Estimated by a model fitted to DFT

wurtzite AlN (P63mc), Mn at an interstitial site directly beside In at a site normally held by Al by ML-HSE06 -> binding energy of the neutral pair 0.15 eV
wurtzite GaN, extra, interstitial Li atom beside interstitial Fe by ML-HSE06 -> binding energy (positive if they attract) (Fe_i(0) + Li_i(+1) → Fe_i–Li_i(+1)) 0.25 eV
beta-Si3N4 (P63/m), 1NN complex of one Cd atom in place of a host Si atom with the Ti-on-Si substitution by ML-predicted HSE06 -> binding energy when E_F lies at the valence band's top 0.37 eV
3C-SiC, first-neighbour pair formed by an interstitial H atom and the Cl-on-C substitution by estimated HSE06 -> binding energy at E_F = mid-gap 0.95 eV
α-quartz SiO2, P_O-Sn_Si complex by ML-estimated HSE06 -> binding energy at E_F = the valence band's top 3.46 eV
rutile SnO2, Ni at an interstitial site with a single P atom replacing O as its nearest neighbour by estimated HSE06 -> binding energy with the Fermi level at the valence band's top -2.81 eV
zinc-blende GaP, C_Ga-N_P complex by ML-predicted HSE06 (remark: shallow levels aren't counted) -> transition level above valence band (+1/0) 1.19 eV
litharge-type SnO, Zn occupying one Sn site next to one Ta atom in place of a host Sn atom by surrogate HSE06 -> binding energy (positive if they attract) (Ta_Sn(+1) + Zn_Sn(-1) → Ta_Sn–Zn_Sn(0)) 0.42 eV
beta-Ga2O3 (C2/m), Se on the O site paired with W substituting for Ga by estimated HSE06 (remark: shallow levels aren't counted) -> position of the +7/+5 level above the VBM 0.02 eV
monoclinic HfO2, complex of Nb on the Hf sublattice and Nb on the Hf sublattice at nearest-neighbour separation by ML-HSE06 -> fixed-charge binding energy for Nb_Hf(-1) + Nb_Hf(0) → Nb_Hf–Nb_Hf(-1) 0.2 eV
monoclinic ZrO2, interstitial K next to interstitial O by ML-estimated HSE06 (remark: shallow levels aren't counted) -> transition level above valence band (+1/-1) 2.17 eV
2H-MoS2, Li_Mo substitution next to a missing Mo atom by ML-estimated HSE06 -> binding energy (positive if they attract) (Li_Mo(-1) + v_Mo(-1) → Li_Mo–v_Mo(-2)) 1.71 eV
In2O3, Fe substituting In and migrating via a In vacancy, q = -2, bixbyite by ML-estimated HSE06 -> migration enthalpy 2.1 eV
wurtzite ZnO, nearest-neighbor pair of an extra, interstitial zinc atom and a lithium interstitial by ML-HSE06 -> binding energy for E_F pinned at mid-gap -0.82 eV
HfZrO4 (Pc), nearest-neighbor pair of phosphorus in place of one zirconium atom and aluminum substituting for hafnium, an ordered alloy by ML-estimated HSE06 -> complex binding energy, Al_Hf(-1) + P_Zr(+1) → Al_Hf–P_Zr(0) 0.67 eV
diamond cubic Si (Fd-3m), vanadium (V, which isn't a vacancy) on Si's site next to Zn on Si's site by ML-predicted hybrid DFT (HSE06) -> binding energy for (vanadium(Si)-Zn(Si))^+1 from vanadium(Si)^+1 + Zn(Si)^0 (energy released on pairing) 1.01 eV
zircon, ZrSiO4, nearest-neighbour pair of Ga on the O sublattice and the Ga_Zr substitutional defect by surrogate HSE06 (remark: shallow levels aren't counted) -> depth of the +4/+2 level below the CBM 4.72 eV
hexagonal La2O3, niobium substituting for lanthanum paired with an iron interstitial by ML-estimated HSE06 (remark: shallow levels aren't counted) -> +2/+1 level, VBM-referenced 3.66 eV
hafnon, HfSiO4, V_O defect in the first coordination shell of Cu at an interstitial site by ML-HSE06 -> binding energy (positive if they attract) (v_O(0) + Cu_i(0) → v_O–Cu_i(0)) 2.47 eV
α-quartz GeO2, complex of a single W atom replacing Ge and one S atom in place of a host O atom at nearest-neighbour separation by estimated HSE06 -> binding energy (positive if they attract) (S_O(0) + W_Ge(+1) → S_O–W_Ge(+1)) 0.38 eV
hexagonal BN, nearest-neighbour configuration of a single Ag atom replacing B and Be substituting for B by surrogate HSE06 -> pair binding energy (Ag_B(0) + Be_B(-1) → Ag_B–Be_B(-1)) 0.88 eV
zinc-blende InP, extra, interstitial C atom beside a Lu_In substitution by surrogate HSE06 -> energy lowering upon pairing, Lu_In(0) + C_i(+1) → Lu_In–C_i(+1) 0.35 eV
crystalline InGaZnO4, with Ga and Zn ordered in rows, Te substituting for O immediately neighbouring one Cd atom in place of a host Ga atom by estimated HSE06 (remark: shallow levels aren't counted) -> transition level above valence band (0/-1) 1.69 eV
TiO2 (P42/mnm), migration of interstitial tin, rutile, charge +2 by ML-r2SCAN -> activation energy for migration 1.41 eV
fluorite CaF2, Zr atom occupying a Ca site beside a Cl_F substitution by ML-HSE06 (remark: shallow levels aren't counted) -> energy of the +1/0 transition above the valence band top 7.62 eV
tetragonal SrTiO3, substitutional Nb on the Sr site as a nearest neighbour of a single S atom replacing O by ML-predicted HSE06 -> binding energy associated with Nb_Sr(+3) + S_O(+5) → Nb_Sr–S_O(+8) -0.18 eV
theta-Al2O3 (C2/m), first-neighbour pair formed by one N atom in place of a host O atom and an extra F atom between lattice sites by ML-estimated HSE06 -> binding energy for N_O(+1) + F_i(0) → N_O–F_i(+1) 2.08 eV
zinc-blende GaAs, nearest-neighbor pair of oxygen substituting for arsenic and substitutional hafnium on the gallium sublattice by ML-estimated HSE06 (remark: shallow levels aren't counted) -> +2/0 ionization level above the VBM 0.43 eV